Estimates from a network trained on simulations (not simulated directly)

crystal; space group; system; functional; remark; result
In0.125Al0.4375Ga0.4375Sb/In0.875Al0.125As0.4375P0.5625 heterojunction grown on Zn0.125Cd0.875Se(001); -; -; ML-HSE06 + SOC; this method failed a lab check; VBM of In0.125Al0.4375Ga0.4375Sb relative to In0.875Al0.125As0.4375P0.5625 0.81 eV
trigonal MgO6SiTe; #149; (11-22) face, from the bulk band edges; ML-r2SCAN; -; ionization energy 8.41 eV
monoclinic O7Si2SnV; #5; -; ML-r2SCAN+U and HSE06; -; ion-clamped dielectric constant 3.33
Li2MgBr4; Cmmm; Pd on Li's site; ML-r2SCAN with HSE06 band edges; further charges may be stable; E(0/+) - E_VBM 2.39 eV
orthorhombic NaI·H2O; #51; (011) face; ML-r2SCAN+rVV10; -; specific surface energy 0.23 J/m^2
orthorhombic CeCuH4; #40; (100) face; ML-r2SCAN; -; E_vac − EF 3.30 eV
tetragonal Be2OTe; #115; -; ML-r2SCAN; -; clamped-ion permittivity ε∞ computed with the r2SCAN functional 5.62
Pd (111) on ε-TaN-type TaN (11−20); -; -; ML-r2SCAN+rVV10; this method failed a lab check; work of interfacial separation per unit area 2.60 J/m^2
monoclinic AlCu12GaSn2; #3; -; ML-r2SCAN; -; ωp 6.16 eV
VSnTe3As2Rh2; Cmme; (201) surface; ML-r2SCAN+rVV10; -; specific surface energy 0.92 J/m^2
triclinic C30H30O4; #2; -; ML-r2SCAN+rVV10; -; predicted band gap 2.60 eV
a-NiTaSiSb (atomic ratio Ni:Ta:Si:Sb = 61:26:7:6); -; -; ML-r2SCAN+rVV10; a learned potential made the glass; density 11.54 g/cm³
In0.75Al0.25As/Al0.5Ga0.5As0.25Sb0.75 on AlAs0.6875Sb0.3125(001); -; -; ML-HSE06 + SOC; this method failed a lab check; CBM of Al0.5Ga0.5As0.25Sb0.75 relative to In0.75Al0.25As 0.75 eV
orthorhombic Ba4CuGa3Rh5Sc; #47; -; ML-r2SCAN; -; ωp 2.50 eV
ZrRhPtAu; Pmmm; -; ML-r2SCAN; -; G 97 GPa
LaPd on amorphous HfSiO4; -; -; ML-r2SCAN; "a learned potential made the glass; this method failed a lab check"; effective work function 3.74 eV
triclinic Ca2Ni3O26Pr6Ti6; #2; 300 K; ML-r2SCAN; -; isotopically pure κph 2.82 W/(m·K)
melt-quenched amorphous GeSbTeSe (atomic ratio Ge:Sb:Te:Se = 18:45:25:12); -; -; ML-r2SCAN+rVV10; a learned potential made the glass; Young's modulus 27.5 GPa
SnNbO3; Ima2; -; ML-r2SCAN+rVV10; -; enthalpy of formation -2.26 eV per atom
tetragonal C5TaV4; #87; (110) face; ML-r2SCAN; -; E_vac − EF 3.90 eV
tetragonal Ca5CuPd2; #140; (001) face; ML-r2SCAN; -; specific surface energy 0.65 J/m^2
YAl0.5Sc0.5O3/NaSbO3 on Na0.5Ag0.5SbO3(001); -; -; an ML model of a dielectric-dependent hybrid + SOC; this method failed a lab check; CBM of NaSbO3 relative to YAl0.5Sc0.5O3 -3.92 eV
monoclinic FMnO3Ti; #9; -; ML-r2SCAN+rVV10; -; electron effective mass m* 2.20 m_0
monolayer SnSe on W(110); -; -; ML-r2SCAN+rVV10; -; Wad (unrelaxed) 3.78 J/m^2
hexagonal Al2N3Sc; #186; -; ML-r2SCAN; -; electron effective mass m* 1.00 m_0
rhombohedral Cu3Pm; #166; -; ML-r2SCAN; -; bulk elastic modulus 98 GPa
Lu16Zr15SiO56; Cm; -; ML-r2SCANh; -; ion-clamped dielectric constant 3.92
monoclinic C5H9ClN6O2; #4; -; ML-r2SCAN+rVV10; -; electron effective mass m* 8.0 m_0
LaNbF7; P21; -; ML-HSE06+D3; -; enthalpy of formation -3.71 eV per atom
Fm-3m NaH(100) on R3m RbIO3(11-20), fit 2; -; -; ML-r2SCAN+rVV10 with HSE06 band edges; -; VBM of NaH relative to RbIO3 1.52 eV
W5Al3; Pnnm; neutral Al vacancy, Al-rich; ML-r2SCAN; -; formation enthalpy 2.17 eV
monoclinic CoLaZn; #12; -; ML-r2SCAN; -; enthalpy of formation -0.15 eV per atom